Neither calculated nor measured, every value below is a machine-learned model's estimate of what the named method would find. Some random noise has been added.

The table lists the ML-predicted r2SCAN interface segregation energy for a single Bi atom replacing Si placed at the Ti2AlN-on-Si(001) interface (remark: an idealized interface) as -1.2 eV.
The short answer is that the ML-predicted r2SCAN interfacial segregation energy for the AuZn/Ge(001) heterointerface hosting Mg at a site normally held by Ge (remark: an idealized interface) is -1.93 eV.
The short answer is that the ML-predicted r2SCAN interfacial segregation energy for an interstitial Ag atom at the interface of amorphous SiO2 on Si(001) (remark: an idealized interface; a learned potential made the glass) is -0.7 eV.
The ML-predicted r2SCAN functional places the segregation energy (final minus initial energy as the dopant leaves the semiconductor interior for the best interface site) for the La5Si3/Ge(001) interface with the Co interstitial (remark: an idealized interface) at -3.2 eV.
This section concerns the Ni interstitial at the SiGe(110) face beneath a layer of Rh2P (remark: an idealized interface), whose segregation energy per dopant atom in ML-predicted r2SCAN is -1.9 eV.
The predicted segregation energy (negative when the best interface site is more stable than a site inside the semiconductor) for Sn on the Si sublattice at the interface of Si(001) with an overlayer of WGe2 (remark: an idealized interface), using ML-predicted r2SCAN, is -0.7 eV.
For Be substituting for Si at the boundary between Si(111) and a film of Pd (remark: an idealized interface), the bulk-to-interface segregation energy at the ML-predicted r2SCAN level of theory is -1.8 eV.
According to ML-predicted r2SCAN, the interface segregation energy for the S interstitial placed at the amorphous Lu0.8Ti0.2O1.6-on-Si(001) interface (remark: an idealized interface; a learned potential made the glass) equals -1.5 eV.
Next is interstitial Ta placed at the LaH2-on-Si(111) interface (remark: an idealized interface), where ML-predicted r2SCAN puts the best-site segregation energy at -0.3 eV.
With ML-predicted r2SCAN, the best-site segregation energy for a single N atom replacing Si sitting between the Au3Zn (relaxed from COD 1510522) film and the Si(111) surface (remark: an idealized interface) is -1.4 eV.
As for the B interstitial located at the SiGe(001)/Ca5Ge3 boundary (remark: an idealized interface), the energy of segregation (dopant at the optimal interface site minus dopant in the semiconductor) with ML-predicted r2SCAN comes out at -3.0 eV.
Here the segregation energy per atom (most stable interface position minus a position inside the semiconductor) for Mn at an interstitial site at an interface site in the amorphous Ta0.7Ga0.3O2.2/Si(001) stack (remark: an idealized interface; a learned potential made the glass) is given by ML-predicted r2SCAN as -0.7 eV.
With the ML-predicted r2SCAN functional, the best-site segregation energy for Bi on the Si sublattice located at the Si(110)/Ni3Ge (Cu3Au type) boundary (remark: an idealized interface) works out to -1.7 eV.
